Output of a DFT surrogate (not calculations).

the Zr2Si(101) (I4/mcm)/SrZn2P2(10-11) (P-3m1) interface was studied in ML-r2SCAN+rVV10 (remark: this method failed a lab check), where its separation work equals 1.6 J m-2.
the RbF(100) (Fm-3m)/ZnSb2O6(100) (P4_2/mnm) interface was studied in ML-r2SCAN+rVV10 (remark: this method failed a lab check), where its separation work equals 0.3 J m-2.
Within ML-r2SCAN+rVV10, the ZrN(100) (Fm-3m)/TaAs(001) (I4_1md) interface (remark: this method failed a lab check) is found to have a separation work of 3.2 J m-2.
the RuO2(110) (P4_2/mnm)/BaGeO3(001) (P2_12_12_1) interface was studied in ML-r2SCAN+rVV10 (remark: this method failed a lab check), where its separation work equals 1.0 J m-2.
Within ML-r2SCAN+rVV10, P-3m1 Sb2Te(0001) on R-3m RbLaS2(10-14) (remark: this method failed a lab check) is found to have a separation work of 0.3 J m-2.
Within ML-r2SCAN+rVV10, the HfZrO4(001) (P-1) [baddeleyite (001)]/Bi2O2Se(112) (I4/mmm) interface (remark: this method failed a lab check) is found to have a separation work of 1.0 J m-2.
Within ML-r2SCAN+rVV10, the PtAs2(100) (Pa-3)/Sb(0001) (R-3m) interface, coincidence cell 2 (remark: this method failed a lab check) is found to have a separation work of 0.7 J m-2.
Within ML-r2SCAN+rVV10, the Sr2TiO4(001) (I4/mmm)/HfTe3(001) (P2_1/m) interface (remark: this method failed a lab check) is found to have a separation work of 0.4 J m-2.
the Sr2In2O5(100) (Ima2)/NbPd3(001) (I4/mmm) interface was studied in ML-r2SCAN+rVV10 (remark: this method failed a lab check), where its separation work equals 3.5 J m-2.
Within ML-r2SCAN+rVV10, Im-3m Nb(110) on P6/mmm TiB2(0001), fit 2 (remark: this method failed a lab check) is found to have a separation work of 6.4 J m-2.
Within ML-r2SCAN+rVV10, the CuGaO2(01-12) (R-3m)/SrIn2P2(0001) (P6_3/mmc) interface (remark: this method failed a lab check) is found to have a separation work of 1.1 J m-2.
Within ML-r2SCAN+rVV10, the TiAl(110) (P4/mmm)/BaSiO3(001) (P2_12_12_1) interface (remark: this method failed a lab check) is found to have a separation work of 0.9 J m-2.
F-43m ZnSe(110) on R-3c GaF3(01-12) was studied in ML-r2SCAN+rVV10 (remark: this method failed a lab check), where its separation work equals 0.5 J m-2.
the YGe(001) (Cmcm)/Si3N4(0001) (P6_3/m) interface was studied in ML-r2SCAN+rVV10 (remark: this method failed a lab check), where its separation work equals 2.6 J m-2.
Within ML-r2SCAN+rVV10, the YCuO2(11-22) (P6_3/mmc)/Hf2S(0001) (P6_3/mmc) interface (remark: this method failed a lab check) is found to have a separation work of 3.5 J m-2.
the Sm2O2S(01-11) (P-3m1)/Mn3Ga(001) (I4/mmm) interface was studied in ML-r2SCAN+rVV10 (remark: this method failed a lab check), where its separation work equals 1.5 J m-2.